A fitted model's guesses for known or invented materials (not calculations)

Calculations on LiIn5Se8 (I212121) with ML-r2SCANh yield an ε∞ of 6.48. Calculations on Mn2V2ZnCu6O12 (I41/amd) with ML-r2SCAN yield an ε∞ of 6.42.